{"compound": "amorphous As25Sb29S46 (at.%)", "method": "an ML model of a learned potential", "density [g/cm³]": 4.0}
{"compound": "amorphous Si0.69Y0.25Ti0.06O0.94N0.62", "method": "an ML model of a learned potential", "density [g/cm³]": 3.4}